Machine-learning estimates, not calculations

estimated r²SCAN+rVV10 gives Im-3m Cs(100) on Pm-3m SrMg(110) a work of separation (WoS) of 0.4 J m⁻².